# Learned estimates of DFT results for possibly hypothetical materials (not simulated directly)

Crystal, Symmetry, Method, Valence-band spin-splitting constant [eV Å]
Ba5H7Cl3As2O, "P21/c, no. 14", ML-r2SCAN + spin-orbit coupling, 0.0000